BiC10N2H8Cl2 (Cmmm) by ML-r2SCAN+rVV10 shifted to the HSE06 gap → birefringence at a wavelength of 589 nm 0.5
NbZr4N2 (C2/m) by ML-r2SCAN meta-GGA → spectral width of the hyperbolic regime 0.00 eV
a-TiO2-Ta2O5-BaO (27.4 mol% Ta2O5 and 6.4 mol% BaO, balance TiO2) by ML-r2SCAN+rVV10 (remark: a learned potential made the glass) → bond length averaged over all bonds 2.02 Å
NbPd3 (001) [I4/mmm]/TlCl (100) [Pm-3m] interface by ML-r2SCAN+rVV10 → shortest interfacial contact distance 2.5 Å
NaHfON (P4/mmm) by ML-r2SCAN shifted to the HSE06 gap → n(589 nm) 2.5
Ba4IrO6(O2) (P21/m) by ML-r2SCAN meta-GGA → electron effective mass mn* (density of states) 6 mₑ
K2SrVF6 (Im-3) by ML-r2SCAN+U → band-gap shift per unit pressure 26 meV/GPa
Sn2Hg6S5O6F10 (P-1) by ML-r2SCAN+rVV10 shifted to the HSE06 gap → Abbe number 20